Machine-learning estimates, not calculations

Formula  Functional  Remark  Result
hexagonal LiPd(101̄0) on monoclinic TaON(100)  surrogate r2SCAN+rVV10  this method failed a lab check: work of separation  ideal work of separation (W_sep) 1.55 J/m^2
cubic La(111) on cubic RhSi(100)  surrogate r2SCAN+rVV10  -  ideal work of separation (W_sep) 3.02 J/m^2
cubic Fe(100) on cubic NaBr(100)  surrogate r2SCAN+rVV10  this method failed a lab check: work of separation  ideal work of separation (W_sep) 0.41 J/m^2
Fd-3m Ag2MoO4(110) on Fm-3m NaCl(110)  surrogate r2SCAN+rVV10  -  ideal work of separation (W_sep) 0.7 J/m^2
monoclinic MoO₂(100) on tetragonal Nb₅Te₄(110)  surrogate r2SCAN+rVV10  -  ideal work of separation (W_sep) 0.77 J/m^2
hexagonal perovskite Ba₅Ta₄O₁₅(0001) on hexagonal MoS₂(0001)  surrogate r2SCAN+rVV10  -  ideal work of separation (W_sep) 0.39 J/m^2
rhombohedral MoS₂(0001) on rhombohedral NaScO₂(0001)  surrogate r2SCAN+rVV10  -  ideal work of separation (W_sep) 0.42 J/m^2
cubic ZnS(111)B on rhombohedral Bi₂Te₃(0001)  surrogate r2SCAN+rVV10  -  ideal work of separation (W_sep) 0.34 J/m^2
tetragonal WB(001) on B2 TbZn(100)  surrogate r2SCAN+rVV10  -  ideal work of separation (W_sep) 3.7 J/m^2
α-Co₂Si(001) on B2 NdHg(100)  surrogate r2SCAN+rVV10  -  ideal work of separation (W_sep) 3.29 J/m^2
P6/mmm NbAu2(10-11) on I4/mcm Mo2B(211)  surrogate r2SCAN+rVV10  -  ideal work of separation (W_sep) 4.13 J/m^2
tetragonal VNi₃(001) on cubic Rb₂PtCl₆(111)  surrogate r2SCAN+rVV10  this method failed a lab check: work of separation  ideal work of separation (W_sep) 1.31 J/m^2
cubic CuCl(110) on half-Heusler NbFeSb(110)  surrogate r2SCAN+rVV10  -  ideal work of separation (W_sep) 1.39 J/m^2
Al(001) in contact with WO₃(1̄01)  surrogate r2SCAN+rVV10  this method failed a lab check: a work of adhesion's change between two substrates  separation work 1.19 J/m^2
hexagonal Ho(0001) on rhombohedral PdCoO₂(0001)  surrogate r2SCAN+rVV10  -  ideal work of separation (W_sep) 5.9 J/m^2
Ta(110) in contact with CaTiO₃(001)  surrogate r2SCAN+rVV10  this method failed a lab check: a work of adhesion's change between two substrates  separation work 2.23 J/m^2
C54 RuAl₂(001) on orthorhombic Cs₂Se₃(110)  surrogate r2SCAN+rVV10  -  ideal work of separation (W_sep) 0.93 J/m^2
NaCl-type LiH(100) on cubic ZnSe(100)  surrogate r2SCAN+rVV10  -  ideal work of separation (W_sep) 0.61 J/m^2
Ru(0001) in contact with brookite-type TiO₂(110)  surrogate r2SCAN+rVV10  this method failed a lab check: a work of adhesion's change between two substrates  separation work 1.43 J/m^2
hexagonal Ru(101̄1) on orthorhombic NiSi(111)  surrogate r2SCAN+rVV10  -  ideal work of separation (W_sep) 4.97 J/m^2
hexagonal La₁₀Si₈O₃(101̄0) on WC-type ZrTe(101̄1)  surrogate r2SCAN+rVV10  -  ideal work of separation (W_sep) 1.78 J/m^2
cubic SrTiO₃(110) on cubic La₂Hf₂O₇(110)  surrogate r2SCAN+rVV10  -  ideal work of separation (W_sep) 0.79 J/m^2
Pm-3m TaIr3(100) on I4/mmm In(001)  surrogate r2SCAN+rVV10  -  ideal work of separation (W_sep) 3.02 J/m^2
t-HfO₂(100) on cubic Cs₂PbCl₆(110)  surrogate r2SCAN+rVV10  -  ideal work of separation (W_sep) 0.46 J/m^2